Estimated by a model fitted to DFT

Task: estimate the ML-r²SCAN+rVV10 result for a tetragonal MoO₂(100)/tetragonal CuAl₂(110) stack.
Answer: work of separation 2.46 J/m²

Q: What does ML-r²SCAN+rVV10 give for a cubic TiW(111) [bcc (111)]/cubic Ge(111) stack (remark: this method failed a lab check: work of separation)?
A: The work of separation is 3.81 J/m².

Q: What does ML-r²SCAN+rVV10 give for a tetragonal WB(001)/trigonal HfS₂(0001) stack (remark: this method failed a lab check: work of separation)?
A: The work of separation is 0.64 J/m².

Task: estimate the ML-r²SCAN+rVV10 result for a hexagonal Pt₂Ge(11-21)/orthorhombic ZrPtGe(101) stack.
Answer: work of separation 3.18 J/m²

Task: estimate the ML-r²SCAN+rVV10 result for a tetragonal LuPO₄(100)/trigonal Te(10-10) stack.
Answer: work of separation 0.33 J/m²

Q: What does ML-r²SCAN+rVV10 give for a hexagonal NbSi₂(0001)/cubic BaMoO₃(100) stack?
A: The work of separation is 2.61 J/m².

Q: What does ML-r²SCAN+rVV10 give for P63mc AlN(0001)B on Fm-3m ZrO2(111)?
A: The work of separation is 3.1 J/m².

Q: What does ML-r²SCAN+rVV10 give for a TiAl3-type NbGa₃(001)/tetragonal Ir₃Si(001) stack?
A: The work of separation is 5.17 J/m².

Q: What does ML-r²SCAN+rVV10 give for an α-V₃S(110)/anti-Ruddlesden-Popper Na₄OI₂(001) stack (remark: this method failed a lab check: work of separation)?
A: The work of separation is 0.42 J/m².

Q: What does ML-r²SCAN+rVV10 give for a tetragonal SrTiN₂(001)/cubic AgBr(100) stack?
A: The work of separation is 1.29 J/m².

Q: What does ML-r²SCAN+rVV10 give for an orthorhombic YGe(010)/orthorhombic Cs₂Se₃(010) stack (remark: this method failed a lab check: work of separation)?
A: The work of separation is 1.4 J/m².

Task: estimate the ML-r²SCAN+rVV10 result for the B-terminated MgB₂(0001)/TiAl(101) interface (remark: this method has passed no lab check, and failed one on pairs that react).
Answer: work of separation 5.44 J/m²

Q: What does ML-r²SCAN+rVV10 give for a cubic HfRu(111)/rhombohedral PdCoO₂(0001) stack?
A: The work of separation is 4.89 J/m².

Task: estimate the ML-r²SCAN+rVV10 result for a monoclinic CoGe(110)/γ-Ni(110) stack.
Answer: work of separation 3.84 J/m²

Task: estimate the ML-r²SCAN+rVV10 result for an α-Ti₂Se(010)/orthorhombic Ca₂SnO₄(010) stack (remark: this method failed a lab check: work of separation).
Answer: work of separation 3.89 J/m²

Task: estimate the ML-r²SCAN+rVV10 result for a full-Heusler Co₂FeGa(111)/rhombohedral KNdS₂(0001) stack (remark: this method failed a lab check: work of separation).
Answer: work of separation 0.55 J/m²

Q: What does ML-r²SCAN+rVV10 give for a cubic TaN(100)/orthorhombic ZnSb(010) stack (remark: this method failed a lab check: work of separation)?
A: The work of separation is 1.27 J/m².

Q: What does ML-r²SCAN+rVV10 give for a monoclinic Nb₂Se₃(10-1)/cubic TmAu(110) stack?
A: The work of separation is 1.83 J/m².

Task: estimate the ML-r²SCAN+rVV10 result for a cubic V₃Sn(100)/rhombohedral KLaO₂(10-14) stack (remark: this method failed a lab check: work of separation).
Answer: work of separation 1.38 J/m²

Q: What does ML-r²SCAN+rVV10 give for a rhombohedral KPrS₂(10-14)/tetragonal ZnSnAs₂(110) stack?
A: The work of separation is 0.53 J/m².

Task: estimate the ML-r²SCAN+rVV10 result for a cubic Mo₃Si(110)/orthorhombic Ag₂SO₄(011) stack (remark: this method failed a lab check: work of separation).
Answer: work of separation 2.57 J/m²

Task: estimate the ML-r²SCAN+rVV10 result for Fm-3m VN(100) on Im-3m Li(110).
Answer: work of separation 1.8 J/m²

Q: What does ML-r²SCAN+rVV10 give for a cubic KCl(110)/cubic ZnSe(110) stack?
A: The work of separation is 0.31 J/m².

Task: estimate the ML-r²SCAN+rVV10 result for the PbO(001)/AgMg(110) interface (remark: this method failed a lab check: a work of adhesion's change between two substrates).
Answer: work of separation 0.46 J/m²

Task: estimate the ML-r²SCAN+rVV10 result for the ScB₂(10−11)/Al₃Sc(111) interface (remark: this method has passed no lab check, and failed one on pairs that react).
Answer: work of separation 2.51 J/m²

Q: What does ML-r²SCAN+rVV10 give for a TiO₂(110) (P4₂/mnm)/tetragonal ZnF₂(110) stack?
A: The work of separation is 0.49 J/m².

Q: What does ML-r²SCAN+rVV10 give for a cubic TiC(100)/cubic Mg₃NF₃(100) stack (remark: this method failed a lab check: work of separation)?
A: The work of separation is 2.22 J/m².

Task: estimate the ML-r²SCAN+rVV10 result for Mo(110) on GaPO4(01−12) (berlinite structure) (remark: this method failed a lab check: a work of adhesion's change between two substrates).
Answer: work of separation 1.77 J/m²

Q: What does ML-r²SCAN+rVV10 give for P21/m MoTe2(001) on P2/c ZnWO4(111) (remark: this method failed a lab check: work of separation)?
A: The work of separation is 0.32 J/m².

Task: estimate the ML-r²SCAN+rVV10 result for a monoclinic Ir₄Si₅(10-1)/trigonal Ge₂Sb₂Te₅(0001) stack (remark: this method failed a lab check: work of separation).
Answer: work of separation 0.81 J/m²

Q: What does ML-r²SCAN+rVV10 give for P63/m Nb3S4(10-10) on P213 PdGa(100)?
A: The work of separation is 1.59 J/m².

Task: estimate the ML-r²SCAN+rVV10 result for a face-centered cubic Pd(100)/cubic GaP(100) stack (remark: this method failed a lab check: work of separation).
Answer: work of separation 3.69 J/m²